Estimated by a model fitted to DFT

sinoite (Si2N2O), Se_N substitution paired with the O vacancy | ML-estimated HSE06 | binding energy in the neutral charge state: 1.27 eV
HfZrO4 in Pc, extra N atom between lattice sites with W on the Hf sublattice as its nearest neighbour, an ordered alloy | surrogate HSE06 | binding energy of the complex formed via W_Hf(+2) + N_i(-1) → W_Hf–N_i(+1): 1.23 eV